Machine-learning estimates, not calculations

silicon, +3 state of mobile interstitial Al by ML-predicted r2SCAN -> migration barrier 1.14 eV